Machine-learning estimates

Compound; Space group; Case; Method; Remark; Result
magnesium gallate; Fd-3m, #227; Mg interstitial (Mgᵢ), in the growth that favours it most; ML-r²SCAN with HSE06 band edges; further charges may be stable; defect formation energy with EF halfway between the VBM and CBM 1.49 eV
WBeSr₂O₆; R-3, #148; (11-20) surface plane; ML-DFT (r2SCAN); -; VBM depth below vacuum 6.35 eV
AgV₃O₁₂Se₂; P-1, #2; -; ML-hybrid DFT (HSE06); -; estimated electronic band gap 2.67 eV
C₁₀H₄Br₄N₂; Cc, #9; (100) surface plane; ML-r²SCAN+rVV10; -; VBM depth below vacuum 5.91 eV
cubic MgAl₂O₄ (100)/trigonal Si₃N₄ (10-10); -; -; ML-r²SCAN+rVV10 with HSE06 band edges; -; VBO (MgAl₂O₄ − Si₃N₄) -2.23 eV
trigonal Ta₂C (0001) on top of cubic ScN (100); -; -; ML-r²SCAN+rVV10 with HSE06 band edges; this method failed a lab check; electron barrier height -0.06 eV
Th₂MgN₃; Immm, #71; -; ML-r²SCAN, quasi-harmonic to first order; -; r2SCAN-calculated average linear thermal expansivity at T = 300 K 8.5 ppm/K
WSc₂O₆; P4₂/mnm, #136; F at the O position (F_O); ML-r²SCAN with HSE06 band edges; further charges may be stable; donor level (0/+) above Ev 3.25 eV
IrP3S9; P-1; -; ML-DFT (r2SCAN); -; ε∞ 5.87
Ga₂MgSe₂S₂; Pnma, #62; (001) surface plane; ML-DFT (r2SCAN); -; surface formation energy 0.21 J/m^2
PbBaS₂; C2/c, #15; -; ML-r²SCAN+rVV10; -; estimated electronic band gap 2.00 eV
1L-SnO supported on Ta (111); -; -; ML-r²SCAN+rVV10; -; unrelaxed work of separation W_sep 2.27 J/m^2